Ag2SO3 (P2_1/c), V_Ag migration, ion charge: 1, path: the easiest / ML-r2SCAN on a learned potential's paths / activation barrier for hopping 0.16 eV
Al23.8W12.5B1.5O35.4N26.7 glass / ML-r2SCAN+rVV10 (remark: a learned potential made the glass) / density ρ 5.26 g cm⁻³
SnCoFeZr (F-43m) / ML-DFT (r2SCAN) / bare plasma frequency ωpl 3.26 eV
Li2Sr11KSbP10 (Fm-3m) / ML-r2SCAN+rVV10 / effective mass of holes 1.29 m_0
C7H7NO2S (P-1) / ML-r2SCAN+rVV10 / bulk modulus B 13.1 GPa
Al0.125Ga0.875As–Si0.71875Ge0.28125 heterointerface on GaAs(001) / ML-HSE06 with spin–orbit coupling (remark: this method failed a lab check) / VBO (first layer − the second layer) -0.14 eV
Si31.1Y5.9O46.6N16.4 glass / ML-DFT (r2SCAN) (remark: a learned potential made the glass) / E_form -2.48 eV per atom
Al0.875Ga0.125P–GaAs heterointerface on Ge(110) / ML-HSE06 with spin–orbit coupling (remark: this method failed a lab check) / VBO (first layer − the second layer) -0.88 eV